Estimates, from a fitted model

# ML-estimated formation enthalpy [eV/atom]; ML-estimated Debye temperature [kelvin]; ML-estimated average volume per atom [Å³/atom]
AsCsF8Na2: -2.77 233 15.95
Cs2LiBiCl6: -1.77 170 30.3
Ca4SiMoO5: -2.79 484 14.28
AgGdO2: -2.42 257 17.10
O8S3: -1.20 224 15.18
TaCo: -0.23 334 14.12
CsMnCdI5: -1.02 98.5 42.7
GeMnZr: -0.68 412 16.56